Q: What does ML-r2SCAN give for Ta5Ti10Ir3 [Cmmm]?
A: The lowest plasmon is 16 eV.

Q: What does ML-r2SCAN shifted to the HSE06 gap give for Cs2YNpO6 [Fm-3m]?
A: The refractive index at 589 nm is 2.1.

Q: What does ML-r2SCAN give for SrAu9Bi2 [R-3m]?
A: The reflectance (550 nm) is 55 %.

Q: What does ML-r2SCAN give for the (023) Mn3Pd2 surface [Cmcm]?
A: The tensile surface stress averaged over directions is 1.3 N/m.

Task: estimate the ML-r2SCAN result for Mg5Au4Ga4 [I4/m].
Answer: elastic constant (C11) 106 GPa

Q: What does ML-r2SCAN with HSE06 band edges give for Ga vacancy in Ga5As3S3 [Pmm2] (in the growth that favours it most) (remark: further charges may be stable)?
A: The formation energy with Fermi level at valence band top (charge 0) is 2.6 eV.

Task: estimate the ML-r2SCAN+rVV10 result for cubic Ni3Ge(110) deposited on cubic CuS2(110).
Answer: contact potential -1.0 eV

Task: estimate the ML-r2SCAN result for KAsO3 [Pnma].
Answer: elastic constant (C33) 55 GPa

Task: estimate the ML-r2SCAN+rVV10 result for C7H16ClN3SSn [P-1].
Answer: density 1.8 g/cm³

Task: estimate the ML-r2SCAN result for scandium carbodiimide [R-3c].
Answer: highest phonon frequency 2260 cm-1

Q: What does ML-r2SCAN give for Ca2CoAgN [P4/mmm]?
A: The mean interband ε2 from 800 to 2500 nm is 17.